Surrogate-model predictions

{"formula": "Im-3m Na(100) on Fm-3m Yb(100)", "xc": "ML-predicted r2SCAN+rVV10", "work of separation [J/m²]": 0.72}